# Predictions of a model fitted to DFT for known or invented materials

We ran ML-r2SCAN+rVV10 on cubic Cu3Au(110) grown on tetragonal Sr4As2O(001) (remark: this method failed a lab check) and found that its work of interfacial separation is 1.52 J/m^2.
We ran ML-r2SCAN+rVV10 on cubic CoGa(110) grown on rhombohedral alumina(01-12) (remark: this method failed a lab check) and found that its work of interfacial separation is 1.04 J/m^2.
We ran ML-r2SCAN+rVV10 on orthorhombic strontium stannate (010) grown on monoclinic scandium niobate (110), fit 3 (remark: this method failed a lab check) and found that its work of interfacial separation is 1.88 J/m^2.
We ran ML-r2SCAN+rVV10 on cubic germanium telluride (111) grown on cubic zinc sulfide (110) (remark: this method failed a lab check) and found that its work of interfacial separation is 0.34 J/m^2.
We ran ML-r2SCAN+rVV10 on trigonal Sb2Te(0001) grown on cubic zinc selenide (110) (remark: this method failed a lab check) and found that its work of interfacial separation is 0.28 J/m^2.
When cubic neodymium monoselenide (100) grown on cubic lithium fluoride (100) is calculated with ML-r2SCAN+rVV10 (remark: this method failed a lab check), the work of interfacial separation is 0.28 J/m^2.
When tetragonal molybdenum dioxide (101) grown on orthorhombic calcium orthogermanate (101) is calculated with ML-r2SCAN+rVV10 (remark: this method failed a lab check), the work of interfacial separation is 1.51 J/m^2.
We ran ML-r2SCAN+rVV10 on tetragonal Ba4As2O(001) grown on trigonal zirconium disulfide (0001) (remark: this method failed a lab check) and found that its work of interfacial separation is 0.69 J/m^2.
When monoclinic SrBi2O4(100) grown on orthorhombic Sr2SnS4(010), fit 2 is calculated with ML-r2SCAN+rVV10 (remark: this method failed a lab check), the work of interfacial separation is 0.41 J/m^2.
We ran ML-r2SCAN+rVV10 on tetragonal niobium arsenide (001) grown on orthorhombic ruthenium diphosphide (001) (remark: this method failed a lab check) and found that its work of interfacial separation is 4.36 J/m^2.
We ran ML-r2SCAN+rVV10 on hexagonal chromium antimonide (10-11) grown on trigonal tantalum hemicarbide (0001) (remark: this method failed a lab check) and found that its work of interfacial separation is 3.49 J/m^2.
When Pnma YScO3(110) on P42/mnm GeO2(100), fit 3 is calculated with ML-r2SCAN+rVV10 (remark: this method failed a lab check), the work of interfacial separation is 1.86 J/m^2.